Crystal; Symmetry; Theory; Imaginary part of the interband dielectric function at 3 eV
ScNbCoFe; F-43m; ML-r2SCAN meta-GGA; 21
intermetallic ZrAu2; No. 194; ML-r2SCAN meta-GGA; 12
intermetallic Sc3Mg8Ag; No. 156; ML-r2SCAN meta-GGA; 10
PrZnZr5; P4/mmm; ML-r2SCAN meta-GGA; 14
titanium scandium platinum carbide TiScPtC; No. 187; ML-r2SCAN meta-GGA; 15
Sr2ScNiSb4; P2/m; ML-r²SCAN+rVV10; 9
Sr8TaGe7Ir8; I-4; ML-r2SCAN meta-GGA; 11
Sc2RuGe2; P4/mbm; ML-r2SCAN meta-GGA; 16
Ti3CBi; No. 221; ML-r2SCAN meta-GGA; 16
Ga3Ge8; C2/m; ML-r2SCAN meta-GGA; 20
intermetallic Nb14RhGa; No. 65; ML-r2SCAN meta-GGA; 18
magnesium zirconium titanium nitride MgZrTi2N4; No. 10; ML-r2SCAN meta-GGA; 4.7
intermetallic Ni2Mn5; No. 127; ML-r2SCAN meta-GGA; 18
intermetallic La12ScAl3; No. 123; ML-r2SCAN meta-GGA; 9
Nb2Ra5Te6AsP; No. 79; ML-r²SCAN+rVV10; 6.9
Nb2GaIr5; Amm2; ML-r2SCAN meta-GGA; 32